* Rh(111) on a β-gallia-structured Ga2O3(010) substrate: ML-r2SCAN+rVV10 separation between the metal and substrate slabs 1.90 angstrom
* Pd(001) on SnO2-ended BaSnO3(001) (cubic perovskite structure): ML-r2SCAN+rVV10 separation between the metal and substrate slabs 2.08 angstrom
* RuAl(110) on an YF3(010) substrate: ML-r2SCAN+rVV10 separation between the metal and substrate slabs 2.23 angstrom
* Mo(110) on a Pd2Si(10−11) substrate: ML-r2SCAN+rVV10 separation between the metal and substrate slabs 1.90 angstrom
* Cd(0001) on InTaO4(010) (wolframite structure): ML-r2SCAN+rVV10 separation between the metal and substrate slabs 2.40 angstrom
* Al3Sc(111) on a tetragonal zirconia-structured HfO2(001) substrate: ML-r2SCAN+rVV10 separation between the metal and substrate slabs 1.66 angstrom
* Cu3Au(111) on In2O3(0001) (corundum structure): ML-r2SCAN+rVV10 separation between the metal and substrate slabs 2.01 angstrom
* Nb(110) on a Si-terminated Ti3SiC2(0001) substrate: ML-r2SCAN+rVV10 separation between the metal and substrate slabs 1.99 angstrom
* Ni(001) on a TeO2(101) substrate: ML-r2SCAN+rVV10 separation between the metal and substrate slabs 1.63 angstrom
* Na(110) on a Nb2O5(111) substrate: ML-r2SCAN+rVV10 separation between the metal and substrate slabs 1.04 angstrom
* W(110) on a W2C(111) substrate: ML-r2SCAN+rVV10 separation between the metal and substrate slabs 1.67 angstrom
* Nb(110) on a Ti-terminated CaTiO3(010) substrate: ML-r2SCAN+rVV10 separation between the metal and substrate slabs 1.46 angstrom